crystal; theory; interface dipole barrier [eV]
cubic HfW₂(110)/cubic C(110) junction; ML-r2SCAN+rVV10; -1.92
cubic NiAl(111)/cubic GaAs(111)A junction, coincidence cell 3; ML-r2SCAN+rVV10; 0.01
cubic ZnSe(110)/stannite-type Cu₂CdGeTe₄(001) junction; ML-r2SCAN+rVV10; -0.04
orthorhombic Ba₂ZnBi₂(010)/orthorhombic perovskite YScO₃(110) junction; ML-r2SCAN+rVV10; 0.49
orthorhombic BaMgF₄(010)/layered hexagonal MgMoN₂(101̄2) junction; ML-r2SCAN+rVV10; -1.13
cubic Ge(100)/rhombohedral KLaTe₂(011̄2) junction; ML-r2SCAN+rVV10; 0.96
orthorhombic LaInO₃(100)/tetragonal BiOBr(001) junction; ML-r2SCAN+rVV10; 0.12
tetragonal AgAlS₂(101)/trigonal La₂O₃(0001) junction; ML-r2SCAN+rVV10; 1.73